Approximate values from a learned model for possibly hypothetical materials

Calculations on Ca4Hf4Zr12Sc5Au15 [No. 123] with ML-r2SCAN yield a bulk modulus B of 99 GPa.
Calculations on Fr3In3Br4Cl2 [P-4] with ML-r2SCAN+rVV10 yield a bulk modulus B of 13.8 GPa.
With ML-r2SCAN, we obtain for Hf6Sn2O [No. 128] a bulk modulus B of 135 GPa.
Calculations on Nb12PtIr15Sb5S15 [No. 146] with ML-r2SCAN+rVV10 yield a bulk modulus B of 168 GPa.